Surrogate-model predictions

Within estimated HSE06, the Y_La-Ni_i complex in hexagonal La2O3 (remark: shallow levels aren't counted) is found to have a ε(+2/+1) above the valence band maximum of 2.29 eV.
Within ML-predicted HSE06, the Fe_Hf-Na_i complex in monoclinic HfO2 is found to have a pair binding energy (Fe_Hf(-1) + Na_i(+1) → Fe_Hf–Na_i(0)) of 0.71 eV.
Within surrogate HSE06, an As_N substitution paired with a Mo atom occupying a Ga site in wurtzite GaN (remark: shallow levels aren't counted) is found to have a E_C − ε(+1/0) of 0.72 eV.
The Ru_Si-Cl_i complex in 4H-SiC was studied in surrogate HSE06, where its complex binding energy, Ru_Si(+2) + Cl_i(+1) → Ru_Si–Cl_i(+3) equals -0.44 eV.